Machine-learning estimates, not calculations

When a Zr atom occupying a Ga lattice site next to a P atom occupying a N lattice site in wurtzite GaN (P63mc) is calculated with ML-HSE, the binding energy E_b (> 0 is attractive) for (P_N-Zr_Ga)^+ formed from P_N^0 + Zr_Ga^+ is -0.21 eV.

When Au hopping between interstitial positions in monoclinic HfO2 (charge state +1) is calculated with surrogate r²SCAN, the migration barrier is 2.38 eV.

When Si hopping between interstitial positions in wurtzite AlN (charge state +2) is calculated with ML-r²SCAN, the migration barrier is 1.24 eV.

We ran estimated HSE on O at an interstitial site next to Co at an interstitial site in α-CaF2 and found that its binding energy E_b (> 0 is attractive) for (Co_i-O_i)^3- formed from Co_i^- + O_i^2- is -0.32 eV.

When a Mg atom occupying a Ga lattice site next to a Br atom occupying a Sb lattice site in zinc-blende GaSb is calculated with surrogate HSE, the binding energy E_b (> 0 is attractive) for (Br_Sb-Mg_Ga)^0 formed from Br_Sb^+ + Mg_Ga^- is 0.8 eV.

We ran ML-estimated HSE on N at an interstitial site next to a substitutional N dopant in diamond (C) (remark: shallow levels aren't counted) and found that its (−/0) thermodynamic transition level below the conduction band edge is 0.4 eV.

We ran ML-predicted HSE on Bi on Si's site next to interstitial Mn in diamond cubic Si (Fd-3m) (remark: shallow levels aren't counted) and found that its (+/2+) thermodynamic transition level above the valence band edge is 0.63 eV.

When As on O's site next to Mg on In's site in bixbyite In2O3 (Ia-3) is calculated with ML-predicted HSE, the binding energy E_b (> 0 is attractive) for (As_O-Mg_In)^4+ formed from As_O^5+ + Mg_In^- is 3.08 eV.

When a native Ga interstitial next to a Ta atom occupying a Ga lattice site in β-Ga2O3 is calculated with surrogate HSE, the binding energy E_b (> 0 is attractive) for (Ta_Ga-Ga_i)^+ formed from Ta_Ga^0 + Ga_i^+ is 0.69 eV.

When Sc on Zn's site next to interstitial Na in zinc-blende ZnS (F-43m) is calculated with ML-estimated HSE (remark: shallow levels aren't counted), the (0/2+) thermodynamic transition level above the valence band edge is 2.62 eV.

When Cl on N's site next to interstitial vanadium (V, which isn't a vacancy) in Si2N2O (Cmc21) is calculated with estimated HSE, the binding energy E_b (> 0 is attractive) for neutral pair from neutral constituents is 1.17 eV.

When Si on Al's site next to W on Al's site in rhombohedral LaAlO3 (R-3c) is calculated with ML-predicted HSE (remark: shallow levels aren't counted), the (2+/3+) thermodynamic transition level above the valence band edge is 3.32 eV.

We ran ML-HSE on Co on Si's site next to interstitial C in 4H-SiC (P63mc) and found that its binding energy E_b (> 0 is attractive) for (Co_Si-C_i)^2+ formed from Co_Si^0 + C_i^2+ is 1.67 eV.

When Ni at an interstitial site next to an O-site vacancy in bixbyite Sc2O3 is calculated with ML-estimated HSE (remark: shallow levels aren't counted), the (3+/4+) thermodynamic transition level above the valence band edge is 1.57 eV.

When Ti hopping between interstitial positions in wurtzite ZnO (charge state +4) is calculated with surrogate HSE, the migration barrier is 1.51 eV.

We ran ML-predicted HSE on a K atom occupying a Ga lattice site next to a Cu atom occupying a Ga lattice site in cubic GaP (remark: shallow levels aren't counted) and found that its (3−/2−) thermodynamic transition level above the valence band edge is 1.3 eV.